Machine-learning estimates, not calculations

surrogate r2SCAN+rVV10 predicts that tetragonal ZrAl3(001) on tetragonal Hf2Si(211) has a work of separation per unit area of 3.1 J/m2. surrogate r2SCAN+rVV10 gives tetragonal WSi2(101) on rhombohedral NaInSe2(10-14) (remark: this method failed a lab check: work of separation) a work of separation per unit area of 0.8 J/m2. surrogate r2SCAN+rVV10 predicts that β-DyH2(110) on tetragonal Ca2ZnN2(001) (remark: this method failed a lab check: work of separation) has a work of separation per unit area of 1.3 J/m2. surrogate r2SCAN+rVV10 predicts that P4/mmm CoPt(100) on C2/c Ta6S(10-1) has a work of separation per unit area of 4.5 J/m2. surrogate r2SCAN+rVV10 predicts that HfC(110) covered by Y(0001) (remark: this method has passed no lab check, and failed one on pairs that react) has an interface separation energy of 4.2 J/m2. surrogate r2SCAN+rVV10 predicts that Fd-3m Bi2Ir2O7(110) on Pm-3m PrHg(110) has a work of separation per unit area of 3.7 J/m2. surrogate r2SCAN+rVV10 predicts that P63/mmc Pm(0001) on P42/nmc HfO2(001) (remark: this method failed a lab check: work of separation) has a work of separation per unit area of 1.7 J/m2. surrogate r2SCAN+rVV10 predicts that tetragonal MnPd(001) on cubic HfN(100) has a work of separation per unit area of 2.7 J/m2. surrogate r2SCAN+rVV10 gives Im-3m Nb(110) on Fm-3m SnTe(111) (remark: this method failed a lab check: work of separation) a work of separation per unit area of 2.5 J/m2. surrogate r2SCAN+rVV10 predicts that Cmcm YSi(001) on Fm-3m SrSe(100) (remark: this method failed a lab check: work of separation) has a work of separation per unit area of 0.7 J/m2. surrogate r2SCAN+rVV10 gives P-3m1 ZrSe2(0001) on Fm-3m AgCl(110) a work of separation per unit area of 0.4 J/m2. surrogate r2SCAN+rVV10 predicts that tetragonal AgAlSe2(101) on tetragonal CdGeAs2(101) has a work of separation per unit area of 0.8 J/m2. surrogate r2SCAN+rVV10 predicts that hexagonal Ti2GaC(0001) on bct In(001) has a work of separation per unit area of 3.1 J/m2. surrogate r2SCAN+rVV10 gives 3C-Ag(100) on hexagonal Mg(10-11) a work of separation per unit area of 2 J/m2. surrogate r2SCAN+rVV10 gives rhombohedral Ca2AsI(10-14) on inverse perovskite K3AuO(110) a work of separation per unit area of 0.5 J/m2. surrogate r2SCAN+rVV10 gives cubic LaPd3(100) on cubic RbCl(100) (remark: this method failed a lab check: work of separation) a work of separation per unit area of 0.4 J/m2. surrogate r2SCAN+rVV10 gives body-centered cubic Na(100) on tetragonal Ta4N5(001) a work of separation per unit area of 0.9 J/m2. surrogate r2SCAN+rVV10 predicts that Pbcn Mo2C(010) on C2/m Nb2Se(001) has a work of separation per unit area of 2.8 J/m2. surrogate r2SCAN+rVV10 predicts that tetragonal SrGa4(103) on tetragonal SrHBr(001) (remark: this method failed a lab check: work of separation) has a work of separation per unit area of 0.3 J/m2. surrogate r2SCAN+rVV10 gives orthorhombic LaRh(010) on body-centered cubic W(100) a work of separation per unit area of 3.2 J/m2. surrogate r2SCAN+rVV10 predicts that cubic CoAl(100) on cubic ZnTe(110) (remark: this method failed a lab check: work of separation) has a work of separation per unit area of 2.5 J/m2. surrogate r2SCAN+rVV10 predicts that hexagonal Ti(0001) on tetragonal NbPd3(001) has a work of separation per unit area of 5.1 J/m2. surrogate r2SCAN+rVV10 predicts that Fm-3m KF(100) on Fm-3m Rb2TeCl6(111) has a work of separation per unit area of 0.2 J/m2. surrogate r2SCAN+rVV10 predicts that tetragonal Hf5Te4(110) on hexagonal Ho(10-10) has a work of separation per unit area of 1.8 J/m2. surrogate r2SCAN+rVV10 predicts that Fm-3m Ca(100) on Fd-3m Si(111) (remark: this method failed a lab check: work of separation) has a work of separation per unit area of 2.6 J/m2. surrogate r2SCAN+rVV10 predicts that Pm-3m LaCd(100) on Pm-3m PrHg(110) has a work of separation per unit area of 1.7 J/m2. surrogate r2SCAN+rVV10 gives hexagonal BaAg5(0001) on t-HfO2(100) (remark: this method failed a lab check: work of separation) a work of separation per unit area of 1.3 J/m2. surrogate r2SCAN+rVV10 predicts that I-42d CuAlTe2(110) on P3121 GeO2(10-11) has a work of separation per unit area of 1.1 J/m2. surrogate r2SCAN+rVV10 predicts that orthorhombic MoP2(010) on hexagonal CdSe(11-20) (remark: this method failed a lab check: work of separation) has a work of separation per unit area of 0.4 J/m2. surrogate r2SCAN+rVV10 predicts that cubic Cu3Au(111) on cubic Fe(111) has a work of separation per unit area of 3.1 J/m2. surrogate r2SCAN+rVV10 gives 1T-PtTe2(0001) on cubic AlP(110) (remark: this method failed a lab check: work of separation) a work of separation per unit area of 0.4 J/m2. surrogate r2SCAN+rVV10 gives GaPO4(01−12) covered by TiAl(101) (remark: this method failed a lab check: a work of adhesion's change between two substrates) an interface separation energy of 1.9 J/m2.